Estimates for ideal, clean interfaces

PrHg(110) covered by Ag3Sn(100); ML-r²SCAN+rVV10; work of separation per unit area 1.8 J/m^2
CuZn(110) in contact with anti-rutile-type Ti2N(110); ML-r²SCAN+rVV10 (remark: this method has passed no lab check, and failed one on pairs that react); interface separation energy 2.9 J/m^2
ZnO(10-10) covered by CdP2(110); ML-r²SCAN+rVV10; work of separation per unit area 1 J/m^2
Rh(111) in contact with anti-rutile-type Ti2N(111); ML-r²SCAN+rVV10 (remark: this method has passed no lab check, and failed one on pairs that react); interface separation energy 4.5 J/m^2